compound	functional	remark	total dielectric constant (electronic + ionic)
non-crystalline Te-As-Si-S (26 at.% As, 18 at.% Si and 13 at.% S, balance Te)	ML-r2SCAN	a learned potential made the glass	13.7
amorphous Ba45W35Si20 oxide	ML-r2SCAN	a learned potential made the glass	10.3
non-crystalline niobium silicon indium oxide (Nb$_{0.85}$Si$_{0.08}$In$_{0.07}$O$_{2.39}$)	ML-r2SCAN	a learned potential made the glass	20.4
non-crystalline indium titanium lanthanum oxide (Ti/(In+Ti+La) = 0.2, La/(In+Ti+La) = 0.07)	ML-r2SCAN	a learned potential made the glass	19.2
amorphous Ga36Si27Zn25W12 oxide	ML-r2SCAN	a learned potential made the glass	8.6
non-crystalline silicon tantalum oxide (Ta/(Si+Ta) = 0.41)	ML-r2SCAN	a learned potential made the glass	7.7
non-crystalline silicon calcium boron oxide (Ca/(Si+Ca+B) = 0.25, B/(Si+Ca+B) = 0.15)	ML-r2SCAN	a learned potential made the glass	6.08
non-crystalline indium tin hafnium oxide (Sn/(In+Sn+Hf) = 0.24, Hf/(In+Sn+Hf) = 0.07)	ML-r2SCAN	a learned potential made the glass	16.3
non-crystalline Se-Ge-As-Te (23 at.% Ge, 19 at.% As and 14 at.% Te, balance Se)	ML-r2SCAN	a learned potential made the glass	12.1
amorphous Si40Sr32B28 oxide	ML-r2SCAN	a learned potential made the glass	7.19
amorphous Ni36Ge29Al19Hf16 oxide	ML-r2SCAN	a learned potential made the glass	11.3
non-crystalline strontium silicon oxide (Si/(Sr+Si) = 0.44)	ML-r2SCAN	a learned potential made the glass	9.9
amorphous K14As10Te76	ML-r2SCAN	a learned potential made the glass	31.1
amorphous Ti35Nb26Si21Y18 oxide	ML-r2SCAN	a learned potential made the glass	18.0
amorphous Hf95Pt5 oxide	ML-r2SCAN	a learned potential made the glass	19.2
amorphous Co59W21Si20 oxide	ML-r2SCAN	a learned potential made the glass	9.3
amorphous Hf78Cu12La10 oxide	ML-r2SCAN	a learned potential made the glass	19.9
non-crystalline tantalum strontium phosphorus oxide (Sr/(Ta+Sr+P) = 0.25, P/(Ta+Sr+P) = 0.13)	ML-r2SCAN	a learned potential made the glass	14.2
non-crystalline zirconium tantalum aluminum oxide (Ta/(Zr+Ta+Al) = 0.37, Al/(Zr+Ta+Al) = 0.15)	ML-r2SCAN	a learned potential made the glass	19.3
non-crystalline hafnium lanthanum silicon oxide (La/(Hf+La+Si) = 0.19, Si/(Hf+La+Si) = 0.09)	ML-r2SCAN	a learned potential made the glass	18.7
amorphous Si76Zn24 oxide	ML-r2SCAN	a learned potential made the glass	5.14
non-crystalline HfAlON (28.7 at.% Hf, 10.6 at.% Al, 35.8 at.% O and 24.9 at.% N)	ML-r2SCAN	a learned potential made the glass	20.3
amorphous Ti64Al36 oxide	ML-r2SCAN	a learned potential made the glass	20.9
non-crystalline silicon yttrium oxide (Y/(Si+Y) = 0.27)	ML-r2SCAN	a learned potential made the glass	7.06